Estimates from a network trained on simulations for possibly hypothetical materials (not calculations).

Calculations on ScAl3(100) (Pm-3m) with a CaCd2As2(0001) (P-3m1) overlayer with ML-r2SCAN+rVV10 (remark: this method failed a lab check) yield a work of separation of 1.40 J/m².
Calculations on CaNb2O4(010) (Pbcm) with a Fe(100) (Im-3m) overlayer with ML-r2SCAN+rVV10 (remark: this method failed a lab check) yield a work of separation of 1.18 J/m².
Calculations on Cu(100) (Fm-3m) with an In(110) (I4/mmm) overlayer with ML-r2SCAN+rVV10 (remark: this method failed a lab check) yield a work of separation of 2.18 J/m².
With ML-r2SCAN+rVV10, we obtain for Fm-3m MgS(100) on Ia-3 La2O3(110) (remark: this method failed a lab check) a work of separation of 0.85 J/m².
Calculations on Fm-3m MgS(100) on P4/nmm Ba2OTe(001) with ML-r2SCAN+rVV10 (remark: this method failed a lab check) yield a work of separation of 0.37 J/m².
Calculations on MgH2(100) (P42/mnm) with a GaAs(110) (F-43m) overlayer, fit 3 with ML-r2SCAN+rVV10 (remark: this method failed a lab check) yield a work of separation of 0.76 J/m².
With ML-r2SCAN+rVV10, we obtain for K2Se3(110) (Cmc21) with a MgBr2(0001) (P-3m1) overlayer (remark: this method failed a lab check) a work of separation of 0.14 J/m².
Calculations on AlP(110) (F-43m) with a Li2PdO2(001) (Immm) overlayer with ML-r2SCAN+rVV10 (remark: this method failed a lab check) yield a work of separation of 0.71 J/m².
With ML-r2SCAN+rVV10, we obtain for Sr2Sn(100) (Pnma) with a Pt(111) (Fm-3m) overlayer (remark: this method failed a lab check) a work of separation of 2.44 J/m².
Calculations on TaN(10-10) (P-62m) with a Ca3BiN(100) (Pm-3m) overlayer with ML-r2SCAN+rVV10 (remark: this method failed a lab check) yield a work of separation of 2.81 J/m².
With ML-r2SCAN+rVV10, we obtain for CaPtS3(001) (Cmcm) with a Ga3PO7(11-20) (R3m) overlayer (remark: this method failed a lab check) a work of separation of 1.54 J/m².
With ML-r2SCAN+rVV10, we obtain for CdS(110) (F-43m) with a TiSi2(111) (Fddd) overlayer (remark: this method failed a lab check) a work of separation of 0.76 J/m².
Calculations on ZnSiAs2(101) (I-42d) with a Mg(0001) (P63/mmc) overlayer with ML-r2SCAN+rVV10 (remark: this method failed a lab check) yield a work of separation of 0.98 J/m².
With ML-r2SCAN+rVV10, we obtain for P43212 ZnP2(001) on I4/mmm Ba4As2O(001) (remark: this method failed a lab check) a work of separation of 0.82 J/m².
Calculations on Pm-3m TbHg(100) on Cmcm CrB(111) with ML-r2SCAN+rVV10 (remark: this method failed a lab check) yield a work of separation of 3.63 J/m².
Calculations on Fm-3m NiSi2(111) on Fm-3m Na2Te(111) with ML-r2SCAN+rVV10 (remark: this method failed a lab check) yield a work of separation of 0.43 J/m².
With ML-r2SCAN+rVV10, we obtain for Pnma SrCaGe(001) on P-3m1 La2O3(01-11), fit 3 (remark: this method failed a lab check) a work of separation of 0.84 J/m².
Calculations on SiC(110) (F-43m) with a RuAs2(101) (Pnnm) overlayer with ML-r2SCAN+rVV10 (remark: this method failed a lab check) yield a work of separation of 2.77 J/m².
Calculations on ZnAl2Te4(100) (I-4) with a CuInO2(01-12) (R-3m) overlayer with ML-r2SCAN+rVV10 (remark: this method failed a lab check) yield a work of separation of 0.35 J/m².
With ML-r2SCAN+rVV10, we obtain for Fe4N(100) (Pm-3m) with a Na(110) (Im-3m) overlayer (remark: this method failed a lab check) a work of separation of 1.36 J/m².
With ML-r2SCAN+rVV10, we obtain for LaN(100) (Fm-3m) with a Zn(0001) (P63/mmc) overlayer (remark: this method failed a lab check) a work of separation of 1.23 J/m².
Calculations on MoO2(100) (I41/a) with a Nb2AlC(10-10) (P63/mmc) overlayer with ML-r2SCAN+rVV10 (remark: this method failed a lab check) yield a work of separation of 1.78 J/m².
With ML-r2SCAN+rVV10, we obtain for I-43m Ca4Al6O13(100) on Amm2 BaTiO3(100) (remark: this method failed a lab check) a work of separation of 1.51 J/m².
Calculations on Al(111) (Fm-3m) with a Zr5Te4(110) (I4/m) overlayer with ML-r2SCAN+rVV10 (remark: this method failed a lab check) yield a work of separation of 1.05 J/m².
Calculations on AgAlSe2(101) (I-42d) with a ScAlN2(110) (Pmc21) [wurtzite (10-10)] overlayer with ML-r2SCAN+rVV10 (remark: this method failed a lab check) yield a work of separation of 1.36 J/m².
With ML-r2SCAN+rVV10, we obtain for I41md NbP(001) on Fd-3m Si(110) (remark: this method failed a lab check) a work of separation of 3.76 J/m².
Calculations on Rh(111) (Fm-3m) with a CuAl2(110) (I4/mcm) overlayer with ML-r2SCAN+rVV10 (remark: this method failed a lab check) yield a work of separation of 4.83 J/m².
With ML-r2SCAN+rVV10, we obtain for LuNiSb(110) (F-43m) with a LaLuO3(100) (Pnma) overlayer (remark: this method failed a lab check) a work of separation of 1.88 J/m².
Calculations on K2HgO2(101) (I4/mmm) with a HfTe5(010) (Cmcm) overlayer with ML-r2SCAN+rVV10 (remark: this method failed a lab check) yield a work of separation of 0.18 J/m².
With ML-r2SCAN+rVV10, we obtain for Na3As(10-11) (P63/mmc) with a LiF(100) (Fm-3m) overlayer, fit 3 (remark: this method failed a lab check) a work of separation of 0.28 J/m².
Calculations on CdS(11-20) (P63mc) with a GaO2H(100) (Pnma) overlayer with ML-r2SCAN+rVV10 (remark: this method failed a lab check) yield a work of separation of 0.39 J/m².
Calculations on FeNi3(110) (Pm-3m) with an IrO2(100) (P42/mnm) overlayer with ML-r2SCAN+rVV10 (remark: this method failed a lab check) yield a work of separation of 3.30 J/m².